Q: What does ML-GGA-PBEsol give for ScTi$_{5}$C$_{4}$N$_{2}$ in P-3m1?
A: The energy of formation is -1.28 eV/atom.

Task: estimate the ML-r²SCAN result for CsLuSc2Mo3O14 in P-1 (at 300 K).
Answer: isotopically pure lattice thermal conductivity 1.08 W/(m K)

Task: estimate the ML-r2SCAN+rVV10 result for a film of WN(0001) on Ba$_{3}$V$_{2}$O$_{8}$(01-12) (remark: this method failed a lab check).
Answer: work of separation 1.58 J/m²

Task: estimate the ML-r²SCAN result for GdN$_{2}$ in P6$_{3}$/mmc.
Answer: shear modulus 56 GPa